ML-r²SCAN with HSE06's shift predicts that melt-quenched amorphous Sn0.09Ge0.14As0.07Te0.7 (remark: a learned potential made the glass; this method failed a lab check) has a predicted optical band gap (Tauc) of 0.42 eV.